Estimates for ideal, clean interfaces

## I4/mmm Bi2O2Se(112) on R-3 ZnSnF6(01-12)
estimated r²SCAN+rVV10 results
ideal work of separation (W_sep): 0.44 J/m2

## Pm-3m ScAl3(100) on an I41/a BaWO4(001) substrate
estimated r²SCAN+rVV10 results
remark: this method failed a lab check: work of separation
ideal work of separation (W_sep): 1.06 J/m2

## Im-3m Ta(111) on an I4/m Ga2Te5(100) substrate
estimated r²SCAN+rVV10 results
remark: this method failed a lab check: work of separation
ideal work of separation (W_sep): 3.28 J/m2

## Fm-3m NiSi2(110) on a Fm-3m Pt(110) substrate
estimated r²SCAN+rVV10 results
ideal work of separation (W_sep): 4.51 J/m2

## Pm-3m CoGa(110) on a P21/m TaSe3(001) substrate
estimated r²SCAN+rVV10 results
ideal work of separation (W_sep): 1.14 J/m2

## film of Ru(0001) on zircon-type YPO4(100)
estimated r²SCAN+rVV10 results
remark: this method failed a lab check: a work of adhesion's change between two substrates
separation work: 0.94 J/m2

## Pm-3m LaZn(100) on a Fm-3m ZrO2(110) substrate
estimated r²SCAN+rVV10 results
remark: this method failed a lab check: work of separation
ideal work of separation (W_sep): 1.73 J/m2

## P63/mmc Ti2AlN(0001) on Pm-3m NdZn(111)
estimated r²SCAN+rVV10 results
ideal work of separation (W_sep): 3.27 J/m2